Machine-learning estimates, not calculations

According to estimated HSE, a Sn_Hf-Mg_Hf pair in ferroelectric orthorhombic HfO2 has a complex binding energy (energy released on pairing) for (Mg_Hf-Sn_Hf)^4- formed from Mg_Hf^2- + Sn_Hf^2- of -0.31 eV.
At the surrogate HSE level, a N_i-Al_Zr pair in monoclinic ZrO2 (P2_1/c, No. 14) shows a complex binding energy (energy released on pairing) for (Al_Zr-N_i)^3- formed from Al_Zr^- + N_i^2- of -0.02 eV.
At the estimated HSE level, a Cl_i-Mg_Si pair in diamond cubic Si (remark: shallow levels aren't counted) shows a (0/+) CTL above the VBM of 0.35 eV.
At the surrogate HSE level, W migration by the vacancy mechanism in SiC (P63mc) (4H, on C's site, paired with a vacancy of C, charge -2) shows a migration barrier of 4.13 eV.
According to ML-estimated HSE, B on N's site next to interstitial Cr in h-BN (P63/mmc) has a complex binding energy (energy released on pairing) for neutral defects of 4.72 eV.
According to ML-HSE, a Si_P-Cd_In pair in cubic InP (F-43m, No. 216) (remark: shallow levels aren't counted) has a (-/0) CTL below the CBM of 1.17 eV.
At the ML-HSE level, a H_i-Ti_Ga pair in hexagonal GaN shows a complex binding energy (energy released on pairing) for E_F at the CBM of 0.96 eV.
According to surrogate r²SCAN, diffusion of aluminum-site manganese via aluminum vacancies in wurtzite AlN (P6_3mc, No. 186) (q=-4) has a migration barrier of 2.36 eV.
At the ML-HSE level, a W_Ti-Ga_Ti pair in rutile (TiO2) (remark: shallow levels aren't counted) shows a (+/2+) CTL below the CBM of 3.17 eV.
At the surrogate HSE level, B on Si's site next to interstitial O in alpha-quartz SiO2 (P3221) (remark: shallow levels aren't counted) shows a (0/+) CTL above the VBM of 1.23 eV.
At the ML-HSE level, a Te_C-Be_C pair in diamond (C) shows a complex binding energy (energy released on pairing) for (Be_C-Te_C)^2+ formed from Be_C^0 + Te_C^2+ of 4.11 eV.
According to surrogate HSE, a Be_In-Al_In pair in bixbyite In2O3 (Ia-3, No. 206) has a complex binding energy (energy released on pairing) for (Al_In-Be_In)^+ formed from Al_In^0 + Be_In^+ of 0.29 eV.
At the ML-estimated HSE level, a Fe_i-Ga_Hf pair in HfZrO4 (Pc, No. 7) (compositionally ordered alloy) shows a complex binding energy (energy released on pairing) for (Ga_Hf-Fe_i)^4- formed from Ga_Hf^3- + Fe_i^- of 0.37 eV.
According to surrogate HSE, a Sr_Al-Ga_Al pair in θ-Al2O3 (remark: shallow levels aren't counted) has a (0/+) CTL above the VBM of 0.69 eV.
At the ML-predicted HSE level, a Si_P-O_P pair in zincblende GaP (remark: shallow levels aren't counted) shows a (2-/0) CTL above the VBM of 1.72 eV.
According to estimated r²SCAN, As migration by the vacancy mechanism in TiN (Fm-3m) (rock-salt, on Ti's site, paired with a vacancy of Ti) has a migration barrier of 3.37 eV.
At the estimated HSE level, sulfur interstitial migration in hexagonal La2O3 (P-3m1, No. 164) (q=0) shows a migration barrier of 0.95 eV.
At the estimated HSE level, a Sr_Y-Ge_Y pair in cubic Y2O3 (Ia-3, No. 206) shows a complex binding energy (energy released on pairing) for (Ge_Y-Sr_Y)^0 formed from Ge_Y^+ + Sr_Y^- of 0.53 eV.
According to estimated HSE, Li on Ca's site next to Sr on Ca's site in CaF2 (Fm-3m) has a complex binding energy (energy released on pairing) for (Li_Ca-Sr_Ca)^+ formed from Li_Ca^+ + Sr_Ca^0 of 0.62 eV.
At the ML-predicted r²SCAN level, diffusion of platinum-site vanadium via platinum vacancies in fcc Pt (Fm-3m, No. 225) shows a migration barrier of 1.21 eV.
At the ML-estimated HSE level, a P_Zn-Al_Zn pair in wurtzite ZnO (P6_3mc, No. 186) shows a complex binding energy (energy released on pairing) for E_F at the CBM of -0.45 eV.
At the ML-HSE level, a Ti_Ga-Ta_Ga pair in beta-Ga2O3 (C2/m, No. 12) shows a complex binding energy (energy released on pairing) for neutral defects of 0.08 eV.
At the estimated HSE level, an O_i-Sr_Ga pair in zincblende GaAs (remark: shallow levels aren't counted) shows a (-/0) CTL above the VBM of 0.22 eV.
At the ML-estimated HSE level, a Ti_Si-Mg_Si pair in sinoite (Si2N2O) shows a complex binding energy (energy released on pairing) for neutral defects of 0.76 eV.